Values estimated by a neural network for materials that may not exist.

Within ML-r2SCAN meta-GGA, AgCrZrS4 (Imma) (300 K) is found to have a frequency at which the normalised accumulated lattice thermal conductivity reaches 50% of 37.7 cm^-1. NaZnAs (Fdd2) (300 K) was studied in ML-r2SCAN meta-GGA, where its frequency at which the normalised accumulated lattice thermal conductivity reaches 50% equals 43.5 cm^-1. Within ML-r2SCAN+rVV10, Mg6Te3SeS2 (C2/m) (300 K) is found to have a frequency at which the normalised accumulated lattice thermal conductivity reaches 50% of 43.7 cm^-1. Within ML-r2SCAN+U, SrFeTi(AsO4)3 (R3c) (300 K) is found to have a frequency at which the normalised accumulated lattice thermal conductivity reaches 50% of 70.3 cm^-1.